{"formula": "YAsP4", "sg": "P2_1/m", "case": "O(P)", "xc": "ML-r2SCAN with HSE06 band edges", "remark": "further charges may be stable", "transition level above valence band (0/-1) [eV]": 0.58}
{"formula": "Ca3Al2Si3O12 garnet", "case": "Zn(Al)", "xc": "ML-HSE06 hybrid DFT", "remark": "further charges may be stable", "transition level above valence band (0/-1) [eV]": 0.98}
{"formula": "In7AlP8", "sg": "F-43m", "case": "C(P)", "xc": "ML-r2SCAN with HSE06 band edges", "remark": "further charges may be stable", "transition level above valence band (0/-1) [eV]": 0.04}
{"formula": "Ca6ZrGe4CO18", "sg": "Cmc2_1", "case": "N(O)", "xc": "ML-HSE06 hybrid DFT", "remark": "further charges may be stable", "transition level above valence band (0/-1) [eV]": 2.06}
{"formula": "SrMg3(CO3)4", "sg": "R32", "case": "N(O)", "xc": "ML-r2SCAN with HSE06 band edges", "remark": "further charges may be stable", "transition level above valence band (0/-1) [eV]": 2.88}
{"formula": "KMgF3", "sg": "Pm-3m", "case": "H(i)", "xc": "ML-r2SCAN with HSE06 band edges", "remark": "further charges may be stable", "transition level above valence band (0/-1) [eV]": 7.12}
{"formula": "C16H11N3", "sg": "P-1", "case": "V(H)", "xc": "ML-r2SCAN with HSE06 band edges", "remark": "further charges may be stable", "transition level above valence band (0/-1) [eV]": 2.43}
{"formula": "Mg7VCu3Se11", "sg": "P321", "case": "N(Se)", "xc": "ML-HSE06 hybrid DFT", "remark": "further charges may be stable", "transition level above valence band (0/-1) [eV]": 0.13}
{"formula": "ScGaHfO5", "sg": "Cmc2_1", "case": "Cr(Hf)", "xc": "ML-r2SCAN with HSE06 band edges", "remark": "further charges may be stable", "transition level above valence band (0/-1) [eV]": 2.44}
{"formula": "SrSe", "sg": "Fm-3m", "case": "Na on Sr's site", "xc": "ML-r2SCAN+rVV10 with HSE06 band edges", "remark": "further charges may be stable", "transition level above valence band (0/-1) [eV]": 0.36}
{"formula": "YPdSb", "sg": "F-43m", "case": "interstitial H", "xc": "ML-r2SCAN with HSE06 band edges", "remark": "further charges may be stable", "transition level above valence band (0/-1) [eV]": 0.05}
{"formula": "HfSiO4", "sg": "I4_1/a", "case": "V(O)", "xc": "ML-r2SCAN with HSE06 band edges", "remark": "further charges may be stable", "transition level above valence band (0/-1) [eV]": 6.00}
{"formula": "Al14GaBN16", "sg": "P-1", "case": "Al(N)", "xc": "ML-r2SCAN with HSE06 band edges", "remark": "further charges may be stable", "transition level above valence band (0/-1) [eV]": 3.93}
{"formula": "Sr3Al3NbGe2O14", "sg": "P321", "case": "W(Nb)", "xc": "ML-HSE06 hybrid DFT", "remark": "further charges may be stable", "transition level above valence band (0/-1) [eV]": 4.79}
{"formula": "GeSi2", "sg": "P42/ncm", "case": "Pt on Ge's site", "xc": "ML-HSE06 hybrid DFT", "remark": "further charges may be stable", "transition level above valence band (0/-1) [eV]": 0.84}
{"formula": "Cu2Sc2NiSe3", "sg": "C2", "case": "Cu vacancy", "xc": "ML-HSE06 hybrid DFT", "remark": "further charges may be stable", "transition level above valence band (0/-1) [eV]": 0.05}
{"formula": "CaSnV2O8", "sg": "I-4m2", "case": "antisite vanadium on the Sn sublattice", "xc": "ML-r2SCAN with HSE06 band edges", "remark": "further charges may be stable", "transition level above valence band (0/-1) [eV]": 2.89}
{"formula": "Hf3ZrO8", "sg": "P-1", "case": "Nb(Zr)", "xc": "ML-DD-RSH-CAM", "remark": "further charges may be stable", "transition level above valence band (0/-1) [eV]": 4.94}
{"formula": "SrLaSbS", "sg": "R3m", "case": "P(S)", "xc": "ML-r2SCAN+rVV10 with HSE06 band edges", "remark": "further charges may be stable", "transition level above valence band (0/-1) [eV]": 0.00}
{"formula": "PuAuS2", "sg": "P21/c", "case": "Co on Au's site", "xc": "ML-r2SCAN with HSE06 band edges", "remark": "further charges may be stable", "transition level above valence band (0/-1) [eV]": 1.33}
{"formula": "Ca2LaSbO6", "sg": "C2/m", "case": "Sn(Sb)", "xc": "ML-r2SCAN with HSE06 band edges", "remark": "further charges may be stable", "transition level above valence band (0/-1) [eV]": 1.08}
{"formula": "Cd5SeS4", "sg": "R3m", "case": "N(S)", "xc": "ML-r2SCAN+rVV10 with HSE06 band edges", "remark": "further charges may be stable", "transition level above valence band (0/-1) [eV]": 0.30}
{"formula": "Bi2Ti2O7", "sg": "C2/m", "case": "N(O)", "xc": "ML-r2SCAN with HSE06 band edges", "remark": "further charges may be stable", "transition level above valence band (0/-1) [eV]": 0.89}
{"formula": "BaGa2Ge2O8", "sg": "C2/c", "case": "Al on Ge's site", "xc": "ML-r2SCAN with HSE06 band edges", "remark": "further charges may be stable", "transition level above valence band (0/-1) [eV]": 1.82}